ML-r2SCAN+rVV10 predicts that Ag2RbCs3Sb2 (space group Pm) has an incompressibility of 16.8 GPa.
ML-r2SCAN+rVV10 predicts that BaMoO3(111) [Pm-3m] grown on AlSb(110) [F-43m] (remark: this method failed a lab check) has a work of interfacial separation of 1.78 J/m^2.
an ML model of a learned potential gives amorphous Si88Sr12 oxynitride with 8% N a mass per unit volume of 2.58 g/cc.
ML-r2SCAN+rVV10 gives a (10-1)-oriented surface of VKCl6 (space group C2/c) an IP of 7.58 eV.
ML-DFT (r2SCAN) predicts that Rh2PaLa2 (space group C2/c) has a plasma frequency of 2.21 eV.
ML-HSE06+SOC predicts that InAs0.3125P0.6875/In0.4375Al0.5Ga0.0625As0.25Sb0.75 on InSb(001) (remark: this method failed a lab check) has a valence band offset of InAs0.3125P0.6875 with respect to In0.4375Al0.5Ga0.0625As0.25Sb0.75 of -0.19 eV.
ML-r2SCAN+rVV10 predicts that glassy SrZrAlON (22.2 at.% Sr, 18.3 at.% Zr, 3.1 at.% Al, 42.3 at.% O and 14.1 at.% N) (remark: a learned potential made the glass) has an elastic modulus (E) of 79 GPa.
ML-DFT (r2SCAN) predicts that the (0001) surface of Ti19AsS36 (space group P-3m1) has a work function of 5.83 eV.
ML-DFT-PBEsol predicts that CoFe15P64 (space group C2) has an incompressibility of 153 GPa.
an ML model of a dielectric-dependent hybrid+SOC gives the interface of KNb0.5Ta0.5O3 with SrHfO3 grown on LSAT(001) (remark: this method failed a lab check) a valence band offset of KTa0.5Nb0.5O3 with respect to SrHfO3 of 0.14 eV.
ML-HSE06+SOC predicts that the interface of In0.25Ga0.75As0.4375P0.5625 with Al0.1875In0.8125P grown on AlAs0.375Sb0.625(001) (remark: this method failed a lab check) has a valence band offset of In0.25Ga0.75As0.4375P0.5625 with respect to In0.8125Al0.1875P of 0.44 eV.
ML-r2SCAN+rVV10 predicts that I41md NbP(101) on I4/mcm Hf2Si(101) (remark: this method failed a lab check) has a work of interfacial separation of 3.72 J/m^2.
ML-DFT (r2SCAN) gives the neutral oxygen vacancy (VO) in magnesium metastannate (space group R-3) (O-rich limit) an E_f of 4.61 eV.
ML-DFT (r2SCAN) gives the neutral zirconium vacancy (VZr) in PdOs6NiCo8Zr (space group I4mm) (Zr-rich limit) an E_f of 3.67 eV.
ML-r2SCAN+rVV10 gives CsRbS2H2 (space group Pm) a CBM effective mass of 0.43 m₀.
ML-r2SCAN+rVV10 with HSE06 band edges gives the Ag(111) [Fm-3m]/AgGaS2(101) [I-42d] interface (remark: this method failed a lab check) an n-type SBH of 0.97 eV.